Approximate values from a learned model for materials that may not exist

ML-r2SCAN run on ZrSc₂Ni₆N₉ in No. 139 finished: bulk modulus K = 210 GPa